Estimated by a model fitted to DFT

Task: estimate the ML-r²SCAN+rVV10 result for TaGe₂(0001) (P6₂22) on Ba₂ZrO₄(001) (I4/mmm) (remark: this method failed a lab check: work of separation).
Answer: work of separation 1.25 J/m²

Q: What does ML-r²SCAN+rVV10 give for YbPd(110) (Pm3̄m) on TiSb₂(110) (I4/mcm)?
A: The work of separation is 2.08 J/m².

Task: estimate the ML-r²SCAN+rVV10 result for I4/mcm Ni2B(101) on P6/mmm NdGa2(10-11).
Answer: work of separation 3.26 J/m²

Task: estimate the ML-r²SCAN+rVV10 result for Cu₃Sn(021) (Pmmn) on GeS(100) (Pnma) (remark: this method failed a lab check: work of separation).
Answer: work of separation 0.77 J/m²

Q: What does ML-r²SCAN+rVV10 give for Co(100) (Fm3̄m) on LaPt₂(111) (Fd3̄m)?
A: The work of separation is 3.08 J/m².

Task: estimate the ML-r²SCAN+rVV10 result for F-43m SiGe(110) on Fm-3m Mg2Si(111).
Answer: work of separation 1.11 J/m²

Task: estimate the ML-r²SCAN+rVV10 result for Pt₂Si(101) (I4/mmm) on Nb(110) (Im3̄m).
Answer: work of separation 3.86 J/m²

Q: What does ML-r²SCAN+rVV10 give for Pt(111) on ZrN(001) (rock salt structure) (remark: this method has passed no lab check, and failed one on pairs that react)?
A: The work of separation is 4.01 J/m².

Task: estimate the ML-r²SCAN+rVV10 result for P6/mmm YGa2(0001) on R-3 BiI3(01-12) (remark: this method failed a lab check: work of separation).
Answer: work of separation 2.51 J/m²

Q: What does ML-r²SCAN+rVV10 give for CoSn₂(110) (I4/mcm) on Na₂PtO₂(011) (Immm) (remark: this method failed a lab check: work of separation)?
A: The work of separation is 0.72 J/m².

Task: estimate the ML-r²SCAN+rVV10 result for Nb₃Au(100) (Pm3̄n) on TiIr₃(110) (Pm3̄m).
Answer: work of separation 5.76 J/m²

Q: What does ML-r²SCAN+rVV10 give for the Ir(001)–rock salt-type NaCl(001) interface (remark: this method failed a lab check: a work of adhesion's change between two substrates)?
A: The work of separation is 0.55 J/m².

Task: estimate the ML-r²SCAN+rVV10 result for LaPb₃(110) (Pm3̄m) on LaLuO₃(100) (Pnma) (remark: this method failed a lab check: work of separation).
Answer: work of separation 1.11 J/m²

Q: What does ML-r²SCAN+rVV10 give for Pmmn Cu3Al(001) on P3221 SiO2(10-10) (remark: this method failed a lab check: work of separation)?
A: The work of separation is 2.41 J/m².

Q: What does ML-r²SCAN+rVV10 give for InSe(0001) (P6₃/mmc) on MgI₂(0001) (P3̄m1)?
A: The work of separation is 0.22 J/m².

Task: estimate the ML-r²SCAN+rVV10 result for the Ir(001)–N-terminated ε-Fe2N-type Ta₂N(112̄1) interface (remark: this method has passed no lab check, and failed one on pairs that react).
Answer: work of separation 3.89 J/m²